Estimates from a network trained on simulations for possibly hypothetical materials (not first-principles results):

With an ML model of a learned potential, we obtain for a-Ge33S48Te19 a density of 3.5 g/cm3.